rhombohedral YOF(0001) with an orthorhombic NiSi(111) overlayer was studied in ML-r2SCAN+rVV10 with HSE06 band edges (remark: this method failed a lab check), where its electron Schottky barrier equals 2.93 eV.
Within ML-r2SCAN with HSE06 band edges, Si(111) with a LaCo₅ overlayer (remark: this method failed a lab check) is found to have an electron Schottky barrier of 0.43 eV.
CuMg₂W₄BiO₁₆ in No. 13 was studied in ML-HSEsol, where its estimated bandgap energy equals 2.26 eV.
Within ML-r2SCAN, CaTi(BO₃)₂ in No. 148 (T = 300 K) is found to have a κ_lat without phonon-isotope scattering of 8.8 W/m·K.
Within ML-r2SCAN+rVV10, glassy Ge₀.₇₁Al₀.₂₉O₁.₀₄₆N₀.₅₃₉ (remark: a learned potential made the glass) is found to have a ΔE_form of -1.56 eV/atom.
Within ML-r2SCAN+rVV10, the cubic Na(110)/rhombohedral CuAlO₂(112̄0) interface, coincidence cell 3 (remark: this method failed a lab check) is found to have a work per unit area to separate the interface into two free surfaces of 0.79 J/m².
an Al(100) contact to ML MoSi₂N₄ was studied in ML-r2SCAN+rVV10, where its energy per unit area to separate the interface into unrelaxed slabs equals 0.30 J/m².
Within ML-r2SCAN on a learned potential's paths, Va_Ca migration in Ca₅Ta₄O₁₅ in No. 165 (ion charge: 2, path: the easiest) is found to have a migration energy of 0.86 eV.